Every entry in this file is a machine-learned estimate of what the listed functional would return, not a calculated or measured result. Some random noise has been added.

The predicted work of separation (relaxed, with the impurity staying on whichever surface gives the lower energy) for the Cr(110)/wurtzite-type ZnO(10-10) boundary decorated with an amount of C equivalent to 1/2 ML (remark: this method failed a lab check: a work of adhesion's change between two substrates), using ML-predicted r2SCAN+rVV10, is 1.4 J/m2.
For RuAl(110) on Mo2C(111) (ζ-Fe2N structure) with 11.6 atoms of C per square nanometre trapped beneath the film (remark: not checked against measurements), ML-predicted r2SCAN gives the relaxed separation energy per unit area as 3.08 J/m2.
Here the film-substrate work of separation (including relaxation, with the impurity remaining on the surface where it is more stable) for an interface holding 2.7 atoms of C per square nanometre between Cr(110) and rock salt-type KCl(110) (remark: this method failed a lab check: a work of adhesion's change between two substrates) is given by ML-predicted r2SCAN+rVV10 as 0.8 J/m2.
This section concerns WB(110) (α-MoB structure) covered first with a sheet density of 9.8e14 F atoms per cm² and then with NiAl(110) (remark: not checked against measurements), whose work of adhesion (energy per area to part the interface into relaxed surfaces, leaving the impurity where the energy is lower) in ML-predicted r2SCAN is about 0.7 J/m².
Applied to an interface holding a sheet density of 1.1e15 O atoms per cm² between Pt(111) and tetragonal zirconia-type HfO2(101) (remark: not checked against measurements), ML-predicted r2SCAN gives the relaxed interfacial work of separation as 0.1 J/m2.
